Formula; Space group; Theory; Remark; Result
PbAl₃Zn₂O₈; R3̄m; ML-r2SCAN+U; -; shear modulus 80 GPa
crystalline NbSbC₂ electrode on a-HfO₂, with 4.5 interfacial O atoms per nm²; -; ML-r²SCAN; "a learned potential made the glass; this method failed a lab check"; effective work function 4.15 eV
orthorhombic Na₂PtO₂(010)/chalcopyrite AgInTe₂(001) heterojunction; -; ML-r2SCAN+rVV10 with HSE06 band edges; -; valence offset (film less substrate) -0.58 eV
Ni₂Si(210) covered by Sr(001); -; ML-r2SCAN+rVV10; this method failed a lab check; work of separation 2.08 J/m²
Ir₃Cu₉Ga₂AlY₃; P2₁/m; ML-r²SCAN; -; plasma frequency 3.38 eV
BaSr3S4; Cmmm; ML-r2SCAN and r2SCAN+rVV10; -; electronic permittivity 4.35
Na₂GeO₃; C2; ML-r²SCAN; -; mean lattice thermal conductivity with one isotope of each element at 300 K by the Boltzmann equation in r2SCAN 3.7 W/(m K)
Nb₄GdSe₈; P6₃/mmc; ML-LDA; -; formation energy -1.18 eV/atom
PdBe₃Ni₆Co₂Si₄; F4̄3m; ML-r²SCAN; -; bulk modulus 211 GPa
a-As₀.₅₅Te₀.₄₅; -; ML-r2SCAN+D3; a learned potential made the glass; formation energy 0.12 eV/atom
SrAs2O6; Pnma; ML-r²SCAN; -; mean linear thermal expansion at 300 K 8.7 ppm/K
I impurity in Al at T = 750 K; -; ML-r²SCAN; -; free energy of segregation to grain boundaries -1.77 eV